These calculated values have been blurred a little, so none is exact

When the Zr_Hf–W_Hf complex in monoclinic HfO2 is calculated with approximate DFT-HSE06 (remark: some electrons of W_Hf–Zr_Hf(-3) may be the host's own; some electrons of W_Hf(-3) may be the host's own), the association energy (positive means attraction) for (W_Hf-Zr_Hf)³⁻ from W_Hf³⁻ + Zr_Hf⁰ is 0.29 eV.
We ran approximate DFT-HSE06 on In on Ga's site next to interstitial Ga in beta-Ga2O3 in C2/m and found that its association energy (positive means attraction) for (In_Ga-Ga_i)⁺ from In_Ga⁰ + Ga_i⁺ is -0.08 eV.
We ran approximate DFT-HSE06 on As on Si's site next to a vacancy of Si in alpha-quartz SiO2 in P3221 and found that its association energy (positive means attraction) for neutral defects is 3.01 eV.
We ran approximate DFT-HSE06 on the Si_Zr–Si_Zr complex in m-ZrO2 and found that its association energy (positive means attraction) for Fermi level in the middle of the gap is 0.58 eV.
We ran approximate DFT-HSE06 on Al on Zn's site next to a vacancy of Zn in zinc-blende ZnSe in F-43m and found that its association energy (positive means attraction) for neutral defects is 2.36 eV.
When Cd on Ga's site next to Mg on Ga's site in wurtzite GaN in P63mc is calculated with approximate DFT-HSE06, the association energy (positive means attraction) for neutral defects is 0.31 eV.
When the Hf_Al–C_O complex in α-Al2O3 is calculated with approximate DFT-HSE06, the association energy (positive means attraction) for neutral defects is 3.92 eV.
We ran approximate DFT-HSE06 on Ga on As's site next to Zn on Ga's site in zinc-blende GaAs in F-43m and found that its association energy (positive means attraction) for Fermi level at the valence band maximum is 0.74 eV.
We ran approximate DFT-HSE06 on Si on Hf's site next to interstitial O in HfZrO4 in Pc (an ordered alloy) and found that its association energy (positive means attraction) for (Si_Hf-O_i)²⁻ from Si_Hf⁰ + O_i²⁻ is 0.71 eV.
When O on N's site next to O on N's site in wurtzite AlN in P63mc is calculated with approximate DFT-HSE06, the association energy (positive means attraction) for neutral defects is 1.81 eV.
We ran approximate DFT-HSE06 on the Ni_i–C_Si complex in diamond cubic Si in Fd-3m, No. 227 and found that its association energy (positive means attraction) for neutral defects is 0.3 eV.
When Zn on Ga's site next to Zn on Ga's site in InGaZnO4 in P2/m (an ordered alloy) is calculated with approximate DFT-HSE06, the association energy (positive means attraction) for (Zn_Ga-Zn_Ga)⁰ from Zn_Ga⁰ + Zn_Ga⁰ is 0.42 eV.
We ran approximate DFT-HSE06 on As on Si's site next to B on Si's site in zinc-blende SiGe in F-43m (an ordered alloy) (remark: As_Si–B_Si(0) can rearrange into a lower defect; B_Si(-1) can rearrange into a lower defect) and found that its association energy (positive means attraction) for Fermi level at the valence band maximum is 0.22 eV.
When the Ge_Si–B_Si complex in 4H-SiC in P6_3mc, No. 186 is calculated with approximate DFT-HSE06, the association energy (positive means attraction) for (B_Si-Ge_Si)⁻ from B_Si⁻ + Ge_Si⁰ is 0.12 eV.
When Hf on La's site next to interstitial H in hexagonal La2O3 in P-3m1 is calculated with approximate DFT-HSE06 (remark: a level of Hf_La–H_i(-2) may be missing), the association energy (positive means attraction) for (Hf_La-H_i)²⁻ from Hf_La⁻ + H_i⁻ is -0.27 eV.
When the P_Si–La_Zr complex in zircon-type ZrSiO4 is calculated with approximate DFT-HSE06, the association energy (positive means attraction) for neutral defects is 5.77 eV.
We ran approximate DFT-HSE06 on the Cd_In–Cd_In complex in zinc-blende InP in F-43m, No. 216 (remark: the host may rearrange around Cd_In–Cd_In(0)) and found that its association energy (positive means attraction) for neutral defects is 0.32 eV.
We ran approximate DFT-HSE06 on the F_i–Ga_In complex in bixbyite In2O3 in Ia-3, No. 206 (remark: Ga_In–F_i(+1) can rearrange into a lower defect; Ga_In–F_i(+1) is lower with its parts further apart; Ga_In–F_i can rearrange into a lower defect; F_i(+1) can rearrange into a lower defect; F_i can rearrange into a lower defect) and found that its association energy (positive means attraction) for (Ga_In-F_i)⁺ from Ga_In⁰ + F_i⁺ is 0.1 eV.
We ran approximate DFT-HSE06 on the Si_C–Al_C complex in diamond (C) and found that its association energy (positive means attraction) for neutral defects is -1.23 eV.
We ran approximate DFT-HSE06 on the Zn_Sn–Al_Sn complex in tetragonal rutile SnO2 and found that its association energy (positive means attraction) for Fermi level at the conduction band minimum is -0.95 eV.
We ran approximate DFT-HSE06 on the Va_Te–Cl_Te complex in sphalerite-type CdTe (remark: the host may rearrange around Cl_Te–v_Te(-1)) and found that its association energy (positive means attraction) for (Cl_Te-Va_Te)⁻ from Cl_Te⁺ + Va_Te⁰ + 2 e⁻ is 0.53 eV.
We ran approximate DFT-HSE06 on the P_Ge–C_Ge complex in diamond-cubic Ge in Fd-3m, No. 227 and found that its association energy (positive means attraction) for (C_Ge-P_Ge)⁺ from C_Ge⁰ + P_Ge⁺ is -0.26 eV.